Estimates, from a fitted model

Columns: ML-estimated thermal conductivity [W/(m K)]; ML-estimated formation enthalpy [eV/atom]; ML-estimated Young's modulus [GPa]; ML-estimated bulk modulus [GPa]; ML-estimated volume per atom [Å³ per atom]
Al₀.₉₅Ga₀.₀₅N is 43.0 -1.60 313 208 10.50
Sm3AlO6 is 2.77 -3.75 170 146 13.95
HfO5 is 3.15 -1.85 80 57 13.41
Nb2Ag4As3 (P-62m) is 2.10 -0.27 118 116 17.69
CeCu₄Sb₁₂ is 1.80 -0.21 88 68 24.8
AlZnInTe₄ is 1.89 -0.54 47.0 32.8 31.6
Rb₃Bi₂I₆Cl₃ is 0.236 -1.15 17.5 13.6 40.8
Dy₃InSe₆ is 0.92 -1.72 72 63 25.7
Mn(AlC)2 is 15.9 -0.29 249 149 10.97
BaLi₂O₂ is 2.80 -2.39 103 71 13.86
CdSe₀.₁₃S₀.₈₇ is 5.0 -0.77 48.5 60 25.2
Al₂Fe is 9.2 -0.30 213 134 13.07
ZnGeO₃ is 7.2 -1.94 176 195 10.09
Mg₀.₈₅Ba₀.₁₅F₂ is 3.68 -3.93 101 75 11.99
Ge₃NiP₄ (I4̄2m) is 8.3 -0.21 124 92 18.67
Hf₂Nb₂Te₂P₇ is 8.1 -0.83 162 103 18.82
Zr0.49Ti0.51CoSb is 11.8 -0.71 194 132 17.82
KTl5S3 (P-62c) is 0.54 -0.52 23.4 19.1 29.2
ordered Rb₀.₅Li₁.₅Se is 2.34 -1.42 42.5 27.1 22.5
NaH₄C₂N₂ClO₂ is 1.56 -0.70 23.5 15.4 11.49
Ba₃TlCl₃F₆ is 1.03 -3.16 46.9 42.6 20.6
K₁₀SrAl₃F₂₁ is 1.38 -3.50 48.2 39.2 16.11
RbLiTm4S7 is 1.36 -2.18 76 53 23.4
Zn₆Se₅S is 5.9 -0.90 78 67 22.2